Values estimated by a neural network for materials that may not exist.

amorphous Si53La47 oxynitride with 6% N / ML-HSE06 (remark: a learned potential made the glass) / estimated band gap including tail states 5.12 eV
amorphous Mg17.1Ta13.3Sc7.6O61.9 / ML-HSE06 (remark: a learned potential made the glass) / estimated band gap including tail states 4.98 eV
amorphous GeSiSbS (atomic ratio Ge:Si:Sb:S = 24:49:4:23) / ML-r²SCAN+D3 (remark: a learned potential made the glass) / estimated Eg (without band tails) 1.54 eV
amorphous GaAsSbSe (atomic ratio Ga:As:Sb:Se = 9:32:11:48) / ML-r²SCAN+D3 (remark: a learned potential made the glass) / estimated Eg (without band tails) 1.53 eV
amorphous GeAsS (atomic ratio Ge:As:S = 12:11:77) / ML-HSE06 (remark: a learned potential made the glass) / estimated Eg (without band tails) 3.06 eV
amorphous Si28.4Al3.2Mg3.5O65 / ML-HSE06 (remark: a learned potential made the glass) / estimated band gap including tail states 5.87 eV
amorphous As93La7 oxide / ML-HSE06 (remark: a learned potential made the glass) / estimated band gap including tail states 4.39 eV
amorphous Si72Y18Ti10 oxide / ML-HSE06 (remark: a learned potential made the glass) / estimated band gap including tail states 4.86 eV
amorphous AsSbSe (atomic ratio As:Sb:Se = 23:17:60) / ML-r²SCAN+D3 (remark: a learned potential made the glass) / estimated Eg (without band tails) 1.55 eV
amorphous Se43Si41Mg16 oxynitride with 37% N / ML-HSE06 (remark: a learned potential made the glass) / estimated band gap including tail states 3.41 eV
amorphous Si24.5Mg6.9Al5.1O63.5 / ML-r2SCAN (remark: a learned potential made the glass) / estimated band gap including tail states 4.51 eV
amorphous GaGeTeSe (atomic ratio Ga:Ge:Te:Se = 17:45:28:10) / ML-r²SCAN+D3 (remark: a learned potential made the glass) / estimated Eg (without band tails) 1.24 eV
amorphous Si–Al–Ti–O–N (29.6 at.% Si, 6 at.% Al, 1.9 at.% Ti, 43.8 at.% O and 18.8 at.% N) / ML-HSE06 (remark: a learned potential made the glass) / estimated band gap including tail states 3.48 eV
amorphous GaTeS (atomic ratio Ga:Te:S = 12:82:6) / ML-HSE06 (remark: a learned potential made the glass) / estimated Eg (without band tails) 1.21 eV
amorphous AsSbTe (atomic ratio As:Sb:Te = 46:18:36) / ML-HSE06 (remark: a learned potential made the glass) / estimated Eg (without band tails) 1.31 eV
amorphous LaGaSe (atomic ratio La:Ga:Se = 49:26:25) / ML-HSE06 (remark: a learned potential made the glass) / estimated Eg (without band tails) 2.64 eV
amorphous SbSe (atomic ratio Sb:Se = 31:69) / ML-HSE06 (remark: a learned potential made the glass) / estimated Eg (without band tails) 1.41 eV
amorphous Ge–Y–O–N (35.6 at.% Ge, 1.5 at.% Y, 42.2 at.% O and 20.8 at.% N) / ML-r2SCAN (remark: a learned potential made the glass) / estimated band gap including tail states 2.58 eV
amorphous As19Si9Se39Te33 / ML-r²SCAN+D3 (remark: a learned potential made the glass) / estimated Eg (without band tails) 1.36 eV
amorphous Si–Ta–O–N (21 at.% Si, 14 at.% Ta, 40.9 at.% O and 24 at.% N) / ML-HSE06 (remark: a learned potential made the glass) / estimated band gap including tail states 3.24 eV
amorphous SiSbSeS (atomic ratio Si:Sb:Se:S = 9:15:58:18) / ML-r²SCAN+D3 (remark: a learned potential made the glass) / estimated Eg (without band tails) 1.49 eV
amorphous Ge35Sb9Te33Se23 / ML-r²SCAN+D3 (remark: a learned potential made the glass) / estimated Eg (without band tails) 1.12 eV
amorphous SiAsSeS (atomic ratio Si:As:Se:S = 23:13:48:16) / ML-HSE06 (remark: a learned potential made the glass) / estimated Eg (without band tails) 2.82 eV
amorphous Si49La46Y5 oxynitride with 29% N / ML-HSE06 (remark: a learned potential made the glass) / estimated band gap including tail states 4.22 eV
amorphous GeTeSe (atomic ratio Ge:Te:Se = 39:31:30) / ML-HSE06 (remark: a learned potential made the glass) / estimated Eg (without band tails) 1.51 eV
amorphous AsSeS (atomic ratio As:Se:S = 52:14:34) / ML-r²SCAN+D3 (remark: a learned potential made the glass) / estimated Eg (without band tails) 1.78 eV
amorphous Si25.1Mg12.4O62.5 / ML-r2SCAN (remark: a learned potential made the glass) / estimated band gap including tail states 4.37 eV
amorphous Ge–Al–O–N (20.9 at.% Ge, 17.8 at.% Al, 47.2 at.% O and 14.1 at.% N) / ML-r2SCAN (remark: a learned potential made the glass) / estimated band gap including tail states 2.95 eV
amorphous GeAsSeS (atomic ratio Ge:As:Se:S = 9:40:36:15) / ML-HSE06 (remark: a learned potential made the glass) / estimated Eg (without band tails) 2.24 eV
amorphous Sb3S7 / ML-r²SCAN+D3 (remark: a learned potential made the glass) / estimated Eg (without band tails) 1.42 eV
amorphous Al24.8Si10.1Sr3.9O61.2 / ML-r2SCAN (remark: a learned potential made the glass) / estimated band gap including tail states 4.29 eV
amorphous AlSbTe (atomic ratio Al:Sb:Te = 5:3:92) / ML-r²SCAN+D3 (remark: a learned potential made the glass) / estimated Eg (without band tails) 0.85 eV